Machine-learning estimates, not calculations

1. monoclinic Ga₂O₃, C_Ga-Ti_Ga associate: surrogate HSE06 hybrid DFT binding energy (positive if they attract) (C_Ga(+1) + Ti_Ga(0) → C_Ga–Ti_Ga(+1)) 0.31 eV
2. 2H-WS₂ (space group P6₃/mmc, no. 194), Mg_W-P_W associate: estimated HSE06 hybrid DFT binding energy (positive if they attract) (between neutral defects) 0.71 eV
3. m-ZrO₂, Be_Zr-Mo_Zr associate: ML-HSE06 hybrid DFT binding energy (positive if they attract) (Fermi level at the conduction band's bottom) -0.16 eV
4. hexagonal La2O3 (space group P-3m1), Br on O's site next to Sc on La's site: estimated HSE06 hybrid DFT binding energy (positive if they attract) (Br_O(+1) + Sc_La(0) → Br_O–Sc_La(+1)) 0.73 eV
5. rhombohedral LaAlO₃, Li_La-Na_Al associate: surrogate HSE06 hybrid DFT binding energy (positive if they attract) (Li_La(-2) + Na_Al(-2) → Li_La–Na_Al(-4)) -0.18 eV
6. Si, Zn_Si-Naᵢ associate: ML-estimated HSE06 hybrid DFT binding energy (positive if they attract) (between neutral defects) 1.58 eV
7. GaAs, Cl_As-Liᵢ associate: ML-HSE06 hybrid DFT binding energy (positive if they attract) (Cl_As(0) + Li_i(+1) → Cl_As–Li_i(+1)) 0.28 eV
8. 2H-MoS₂, La_Mo-O_S associate: surrogate HSE06 hybrid DFT binding energy (positive if they attract) (between neutral defects) 0.88 eV
9. hafnon (HfSiO₄), F_O-Ta_Hf associate: estimated HSE06 hybrid DFT binding energy (positive if they attract) (F_O(-1) + Ta_Hf(-2) → F_O–Ta_Hf(-3)) 0.39 eV
10. wurtzite GaN (space group P63mc), Sn on Ga's site next to interstitial Fe: estimated HSE06 hybrid DFT binding energy (positive if they attract) (Sn_Ga(+1) + Fe_i(0) → Sn_Ga–Fe_i(+1)) 0.06 eV
11. hexagonal BN, C_N-Si_B associate: surrogate HSE06 hybrid DFT binding energy (positive if they attract) (C_N(-1) + Si_B(+1) → C_N–Si_B(0)) 1.89 eV
12. monoclinic HfO₂, Na_Hf-V_O associate: estimated HSE06 hybrid DFT binding energy (positive if they attract) (Na_Hf(-3) + v_O(+2) → Na_Hf–v_O(-1)) 2.48 eV